Crystal	Symmetry	Theory	Minimum Drude plasma frequency over polarization directions [eV]
orthorhombic WZn	Cmcm	ML-DFT (r2SCAN)	3.48
monoclinic Ga12Rh4Ba3	Pc	ML-DFT (r2SCAN)	1.58
orthorhombic Fe4WB2	Cmmm	ML-DFT (r2SCAN)	4.29
monoclinic Cu7Ca3Si4	C2/m	ML-DFT (r2SCAN)	2.99
tetragonal Rh3Pd4Zn5Mg6Y8	P-4m2	ML-DFT (r2SCAN)	2.42
hexagonal SnCu3O5	P63/mmc	ML-DFT (r2SCAN)	0.80
KEu2F8	C2/m	ML-DFT (r2SCAN)	0.15
Sr2Ni2GaSn3	Cm	ML-DFT (r2SCAN)	3.32